Estimates from a network trained on simulations:

* TaRu/ZnO(10-10) contact: ML-r²SCAN with HSE06 band edges (remark: this method failed a lab check) electron Schottky barrier -0.16 eV
* Al on F-terminated diamond(110): ML-r²SCAN with HSE06 band edges (remark: this method failed a lab check) electron Schottky barrier 0.75 eV
* MoIr/3C-SiC(001) contact: ML-r²SCAN with HSE06 band edges (remark: this method failed a lab check) electron Schottky barrier 0.71 eV
* Re3B/ZnTe(001) contact: ML-r²SCAN with HSE06 band edges (remark: this method failed a lab check) electron Schottky barrier 1.45 eV